Rough figures, taken from calculations and perturbed at random

Compound, Symmetry, System, Method, Remark, Result
A-La2O3, -, fluorine–zirconium complex (F_O–Zr_La), approximate HSE06, -, (+2/+1) charge transition level below the CBM 0.35 eV
sinoite (Si2N2O), -, fluorine–vacancy complex (F_O–V_O), approximate HSE06, -, (−1/−2) charge transition level below the CBM 0.45 eV
monoclinic ZrO2, -, niobium–hydrogen complex (Nb_Zr–H_i), approximate HSE06, -, (+1/0) charge transition level below the CBM 1.63 eV
AlN, -, germanium–magnesium complex (Ge_Al–Mg_Al), approximate HSE06, -, (+1/0) charge transition level below the CBM 5.79 eV
alpha-Al2O3, R-3c, Mg on Al's site next to a vacancy of Al, approximate HSE06, Mg_Al–v_Al(+2) can rearrange into a lower defect; the host may rearrange around Mg_Al–v_Al(+2); Mg_Al–v_Al(+1) can rearrange into a lower defect; the host may rearrange around Mg_Al–v_Al(+1); Mg_Al–v_Al can rearrange into a lower defect, (+2/+1) charge transition level below the CBM 8.16 eV
GaP, -, nitrogen–vacancy complex (N_P–V_P), approximate HSE06, N_P–v_P(-3) can rearrange into a lower defect; N_P–v_P can rearrange into a lower defect, (−1/−3) charge transition level below the CBM 0.52 eV
baddeleyite-type HfO2, -, magnesium–tin complex (Mg_Hf–Sn_Hf), approximate HSE06, the host may rearrange around Mg_Hf–Sn_Hf(+2); the host may rearrange around Mg_Hf–Sn_Hf(+1); a lower state of Mg_Hf–Sn_Hf(+1) may be missing, (+2/+1) charge transition level below the CBM 5.41 eV